Neural-network predictions (not first-principles results):

At the ML-r2SCAN level, orthorhombic Ga2GeMo3O12 (space group Cmmm) (remark: without LO-TO splitting) shows a top zone-centre optical mode of 831 cm^-1.
At the ML-r2SCAN level, trigonal CsMgCoH6 (space group P312) (remark: without LO-TO splitting) shows a top zone-centre optical mode of 1796 cm^-1.
At the ML-r2SCAN level, MgGa2GeN4 (space group I-42m) (remark: without LO-TO splitting) shows a top zone-centre optical mode of 721 cm^-1.
According to ML-r2SCAN+U, triclinic Sn2MnNbO6 (space group P1) (remark: without LO-TO splitting) has a top zone-centre optical mode of 747 cm^-1.
At the ML-PBE0 level, LuScP4N6O4 (space group Pnma) (remark: without LO-TO splitting) shows a top zone-centre optical mode of 1285 cm^-1.
According to ML-r2SCAN, Pb3ZrF10 (space group Cmcm) (remark: without LO-TO splitting) has a top zone-centre optical mode of 540 cm^-1.
According to ML-r2SCAN+U, orthorhombic Ni2(O3)(SO4) (space group Pmn21) (remark: without LO-TO splitting) has a top zone-centre optical mode of 1230 cm^-1.
According to ML-r2SCAN, K3Y3ZrO8 (space group R-3m) (remark: without LO-TO splitting) has a top zone-centre optical mode of 581 cm^-1.
According to ML-r2SCAN, rhombohedral Ni3MoO3F3 (space group R3) (remark: without LO-TO splitting) has a top zone-centre optical mode of 687 cm^-1.
According to ML-r2SCAN, K4LaNp3O12 (space group C2/m) (remark: without LO-TO splitting) has a top zone-centre optical mode of 742 cm^-1.
According to ML-r2SCANh, Be2ZrO4 (space group I4/mmm) (remark: without LO-TO splitting) has a top zone-centre optical mode of 869 cm^-1.
According to ML-r2SCAN, tetragonal Li2HgGeO4 (space group I-42m) (remark: without LO-TO splitting) has a top zone-centre optical mode of 716 cm^-1.
According to ML-r2SCAN, perovskite CaIrO3 (remark: without LO-TO splitting) has a top zone-centre optical mode of 651 cm^-1.
At the ML-r2SCAN+U level, orthorhombic Co3V2O8 (remark: without LO-TO splitting) shows a top zone-centre optical mode of 872 cm^-1.
At the ML-r2SCAN+rVV10 level, orthorhombic La3AlO6 (space group Cmc21) (remark: without LO-TO splitting) shows a top zone-centre optical mode of 729 cm^-1.
At the ML-r2SCAN level, Sr3MoN4 (space group Pbca) (remark: without LO-TO splitting) shows a top zone-centre optical mode of 896 cm^-1.